Machine-learning estimates, not calculations

{"compound": "Ta(110) on ZnO(11−20) (wurtzite structure)", "method": "ML-predicted r2SCAN+rVV10", "remark": "this method failed a lab check: a work of adhesion's change between two substrates", "work of separation [J/m²]": 2.96}
{"compound": "film of cubic ScAuSn(110) on monoclinic ZrSe3(001)", "method": "ML-predicted r2SCAN+rVV10", "work of separation [J/m²]": 1.21}
{"compound": "film of tetragonal CoPt(100) on 1T'-MoTe2(001)", "method": "ML-predicted r2SCAN+rVV10", "work of separation [J/m²]": 1.48}
{"compound": "film of tetragonal Mo2B(001) on hexagonal AuSn(10-10)", "method": "ML-predicted r2SCAN+rVV10", "work of separation [J/m²]": 2.95}
{"compound": "film of cubic ZrRh3(100) on hexagonal AlB2(10-12)", "method": "ML-predicted r2SCAN+rVV10", "work of separation [J/m²]": 4.84}
{"compound": "Ga(010) coating on Ta2Si(112) (CuAl2 structure)", "method": "ML-predicted r2SCAN+rVV10", "remark": "this method has passed no lab check, and failed one on pairs that react", "work of separation [J/m²]": 2.9}
{"compound": "Pbam PbZrO3(001) on I4/m Ba2CaWO6(110)", "method": "ML-predicted r2SCAN+rVV10", "work of separation [J/m²]": 2.72}
{"compound": "film of TiSi2(010) [Cmcm] on trigonal HfTe2(0001)", "method": "ML-predicted r2SCAN+rVV10", "work of separation [J/m²]": 1.26}
{"compound": "R-3 Ba2BiSbO6(11-20) on Fm-3m Cs2SnCl6(110)", "method": "ML-predicted r2SCAN+rVV10", "work of separation [J/m²]": 0.22}
{"compound": "film of orthorhombic Sr2Ta2O7(010) on orthorhombic Ca3SiO(001)", "method": "ML-predicted r2SCAN+rVV10", "work of separation [J/m²]": 1.28}
{"compound": "film of hexagonal Ru(0001) on hexagonal Ta4AlC3(0001)", "method": "ML-predicted r2SCAN+rVV10", "work of separation [J/m²]": 5.8}
{"compound": "film of tetragonal HfH2(112) on orthorhombic W2C(010)", "method": "ML-predicted r2SCAN+rVV10", "work of separation [J/m²]": 3.79}
{"compound": "film of rhombohedral BaGeF6(01-12) on trigonal GeO2(10-11)", "method": "ML-predicted r2SCAN+rVV10", "work of separation [J/m²]": 1.01}
{"compound": "film of fcc Cu(110) on orthorhombic PtSi(100)", "method": "ML-predicted r2SCAN+rVV10", "work of separation [J/m²]": 3.31}
{"compound": "film of cubic Ca3BiN(110) on orthorhombic LaYO3(100)", "method": "ML-predicted r2SCAN+rVV10", "work of separation [J/m²]": 0.8}
{"compound": "film of fcc Pt(111) on cubic V3Sb(110)", "method": "ML-predicted r2SCAN+rVV10", "work of separation [J/m²]": 6.4}